Estimated by a model fitted to DFT

alpha-quartz SiO2 (No. 154), Br_O–Mg_Si center by surrogate HSE06 -> complex binding energy for (Br_O-Mg_Si)^{•} formed from Br_O^{•} + Mg_Si^{×} (positive means attraction) 3.24 eV
Si, Cl_i–Na_i center by ML-predicted HSE06 -> complex binding energy for (Cl_i-Na_i)^{•} formed from Cl_i^{×} + Na_i^{•} (positive means attraction) 0.31 eV
monoclinic HfO2 (P21/c), C on Hf's site next to interstitial Ni by ML-estimated HSE06 -> complex binding energy for neutral pair from neutral constituents (positive means attraction) 2.2 eV
alpha-Al2O3 (No. 167), Sn_Al–K_i center by surrogate HSE06 -> complex binding energy for Fermi energy at the conduction band edge (positive means attraction) 1.14 eV
2H-WSe2 (P63/mmc), Re on W's site next to interstitial Mn by ML-HSE06 -> complex binding energy for neutral pair from neutral constituents (positive means attraction) 0.8 eV
4H-SiC (P63mc), Ag on Si's site next to Be on C's site by ML-HSE06 -> complex binding energy for Fermi energy at the conduction band edge (positive means attraction) -2.02 eV
GaN, Ge_Ga–Ti_Ga center by ML-estimated HSE06 -> complex binding energy for (Ge_Ga-Ti_Ga)^{•} formed from Ge_Ga^{•} + Ti_Ga^{×} (positive means attraction) 0.04 eV
monoclinic InGaZnO4 (No. 10), S_O–Sr_Ga center, an ordered alloy by ML-predicted HSE06 -> complex binding energy for (S_O-Sr_Ga)^{•} formed from S_O^{••} + Sr_Ga′ (positive means attraction) 1.24 eV